{"compound": "trigonal NaAu₂ScB₂Te₆", "space_group": "#147", "method": "ML-HSEsol", "E_form [eV per atom]": -0.41}
{"compound": "Ge₀.₂₅Si₀.₇₅/Si heterojunction (substrate: Si₀.₂₁₈₇₅Ge₀.₇₈₁₂₅(001))", "method": "ML-HSE06+SOC", "remark": "this method failed a lab check", "CBM of the second layer relative to the first layer [eV]": -0.20}
{"compound": "amorphous Si65Ba18Al17 oxynitride with 14% N", "method": "ML-r2SCAN", "remark": "a learned potential made the glass", "static relative permittivity": 7.43}
{"compound": "orthorhombic CaSO₄(100) on top of rhombohedral Bi(01-12)", "method": "ML-r2SCAN+rVV10", "remark": "this method failed a lab check", "interface separation energy [J/m^2]": 0.32}
{"compound": "amorphous Ge28Si8S28Se36", "method": "an ML model of a learned potential", "volumetric mass density [g cm⁻³]": 3.39}
{"compound": "β-ScGaO₃/β-Al₀.₂₅In₀.₂₅Ga₁.₅O₃ heterojunction (substrate: β-Al₀.₅Ga₁.₅O₃(010))", "method": "an ML model of a dielectric-dependent hybrid+SOC", "remark": "this method failed a lab check", "CBM of the second layer relative to the first layer [eV]": -1.24}
{"compound": "orthorhombic BaF₂", "space_group": "#62", "system": "O_F defect", "method": "ML-HSE06", "remark": "further charges may be stable", "trap level Et − Ev (0/−) [eV]": 4.29}
{"compound": "Pb(111) on B-ended TiB2(0001) (aluminium diboride structure)", "method": "ML-r2SCAN+rVV10", "remark": "this method failed a lab check", "work of interfacial separation per unit area [J/m^2]": 2.09}
{"compound": "rhombohedral Y₂MgCu₁₆", "space_group": "#160", "system": "(01-12) slab", "method": "ML-r2SCAN", "specific surface energy [J/m^2]": 1.51}
{"compound": "tetragonal HoTaO₄", "space_group": "#141", "system": "W_Ta defect", "method": "ML-HSE06", "remark": "further charges may be stable; 4f levels left out", "trap level Et − Ev (+/0) [eV]": 4.12}
{"compound": "orthorhombic SrCu₄Al", "space_group": "#65", "system": "(201) slab", "method": "ML-r2SCAN", "specific surface energy [J/m^2]": 1.11}
{"compound": "rhombohedral LiZn₂N₂", "space_group": "#166", "method": "ML-r2SCAN+D4", "elastic shear modulus [GPa]": 45.6}
{"compound": "Cs2Cd3S4", "space_group": "Ibam", "system": "N on S's site, in the growth that favours it most", "method": "ML-r2SCAN+rVV10 with HSE06 band edges", "remark": "further charges may be stable", "energy of defect formation with the Fermi level at the gap centre [eV]": 3.26}
{"compound": "RbFe3(SO4)2(OH)6", "space_group": "C2", "method": "ML-r2SCAN+U", "elastic shear modulus [GPa]": 34.4}
{"compound": "triclinic AuB₇Ga₂₄O₄₈", "space_group": "#1", "method": "ML-HSE06", "estimated bandgap [eV]": 2.44}
{"compound": "ScNi₂/InP(100) Schottky contact", "method": "ML-r2SCAN", "energy per unit interface area [J/m^2]": -0.32}